Within ML-r2SCAN meta-GGA, sodium hexafluoroplatinate (P321) is found to have a hole effective mass m_h* of 19.7 m₀.
monolayer HfS2 supported on TaC(100) was studied in ML-r2SCAN+rVV10 with HSE06 band edges (remark: this method failed a lab check), where its electron barrier height equals 0.25 eV.
Within ML-r2SCAN meta-GGA, AlTa on amorphous Al2O3 with 2 O/nm² between them (remark: a learned potential made the glass) is found to have an unrelaxed interfacial separation energy per unit area of 2.16 J m⁻².
Within ML-r2SCAN+rVV10 with HSE06 band edges, CuAu(101) bonded to Mg2SiO4(100) (olivine structure) is found to have an electron barrier height of 3.82 eV.